Estimates for ideal, clean interfaces

When 6H SiC(0001)B on LiRhO₂(0001) is calculated with estimated r²SCAN+rVV10, the work of separation is 2.15 J/m². When CoAl(110) on an olivine-type BeAl₂O₄(101) substrate is calculated with estimated r²SCAN+rVV10 (remark: this method failed a lab check: a work of adhesion's change between two substrates), the work of separation is 1.43 J/m².